Machine-learning estimates, not calculations

HfO2 in Pca21, nearest-neighbor pair of Ti substituting for Hf and a B atom occupying a Hf site / estimated HSE06 / binding energy of the complex formed via B_Hf(-1) + Ti_Hf(-2) → B_Hf–Ti_Hf(-3): 0.18 eV